Estimated by a model fitted to DFT

## K(110)/ZrSi2(001) (C49 type)
estimated r2SCAN+rVV10 results
remark: this method has passed no lab check, and failed one on pairs that react
W_sep: 0.87 J m⁻²

## Ir(001) on WO2(100) (tugarinovite structure)
estimated r2SCAN+rVV10 results
remark: this method has passed no lab check, and failed one on pairs that react
W_sep: 2.47 J m⁻²

## C2/m Pt3Si(10-1) on Pm-3m SrTiO3(110)
estimated r2SCAN+rVV10 results
remark: this method failed a lab check: work of separation
W_sep: 1.44 J m⁻²

## ScSb(100) on rhombohedral CuAlO2(01-12)
estimated r2SCAN+rVV10 results
remark: this method failed a lab check: work of separation
W_sep: 0.77 J m⁻²

## Y2C(0001) on NbRh3(110)
estimated r2SCAN+rVV10 results
W_sep: 3.67 J m⁻²

## Co2FeAl(110) on V2AlC(0001)
estimated r2SCAN+rVV10 results
W_sep: 5.32 J m⁻²

## Fd-3m LuIr2(111) on P63/mmc Zr2N2S(0001)
estimated r2SCAN+rVV10 results
remark: this method failed a lab check: work of separation
W_sep: 2.37 J m⁻²

## YGe(111) on PtGe(001)
estimated r2SCAN+rVV10 results
W_sep: 2.19 J m⁻²

## Li(110)/O-terminated PdCoO2(0001) (delafossite type)
estimated r2SCAN+rVV10 results
remark: this method has passed no lab check, and failed one on pairs that react
W_sep: 5.26 J m⁻²

## Zn2SnO4(010) [spinel (110)] on CuGaSe2(101)
estimated r2SCAN+rVV10 results
W_sep: 0.82 J m⁻²

## I4/mmm MoSi2(101) on I4/mmm La2O2Te(101)
estimated r2SCAN+rVV10 results
remark: this method failed a lab check: work of separation
W_sep: 0.74 J m⁻²

## YAg(111) on KCl(100)
estimated r2SCAN+rVV10 results
remark: this method failed a lab check: work of separation
W_sep: 0.58 J m⁻²